{"compound": "P2/c InTaO₄(110) covered by I4/mmm Sr₂ZnN₂(001)", "method": "ML-r²SCAN+rVV10", "remark": "this method failed a lab check", "ideal work of separation [J/m^2]": 1.4}
{"compound": "K₃Ba₂TaO₆", "space_group": "#12", "method": "ML-r²SCAN+rVV10", "hole mass [mₑ]": 4}